Estimates, from a fitted model

Columns: ML-estimated formation enthalpy per atom [eV/atom]; ML-estimated Debye temperature [K]
lead disulfide: -0.36 206
lutetium monoxide: -3.1 349
Ca2Al: -0.24 320
MnGeAu2 (Fm-3m): -0.13 141
HoN2: -1.1 424
Pt6Co23: -0.07 370
cupric selenate: -0.8 341
Ru0.12W0.88O3: -2.1 368